Q: What does ML-r2SCAN0 give for Na2AuP in Cmcm?
A: The ε(0) is 17.

Q: What does ML-PBE0 give for yttrium niobate (YNbO4) in I41/a, No. 88?
A: The ε(0) is 19.